Estimates, from a fitted model

# ML-estimated room-temperature thermal conductivity [W/(m K)]; ML-estimated Vickers hardness [gigapascals]; ML-estimated volume per atom [Å^3]; ML-estimated volume modulus [GPa]; ML-estimated Debye temperature [kelvin]
KDyO2: 5.1 3.96 16.14 86 395
LuPSe$_{4}$ (P2$_{1}$/c): 1.92 1.96 25.9 33.1 185
Rb(CuS)$_{2}$: 4.06 1.09 20.4 43.4 236
Ca$_{0.9}$Cd$_{0.1}$CO$_{3}$: 2.23 2.75 11.80 76 467
ScEuIn4Ge4O17: 3.00 9.0 12.54 158 435
TiPdSb: 3.09 4.20 18.35 113 255
SrBaBiTe$_{3}$F: 0.63 1.41 32.4 32.0 175
FeNiMo$_{3}$S$_{8}$: 3.50 4.83 16.82 85 349